Compound	Symmetry	System	Method	Median vg of heat-carrying phonons [km s⁻¹]
Ba₂In₃GaP₄	P3m1	evaluated at temperature T = 300 K	ML-r2SCAN+rVV10	1.95
Zn₂Te₂O₇	Cm	evaluated at temperature T = 300 K	ML-r2SCAN meta-GGA	2.24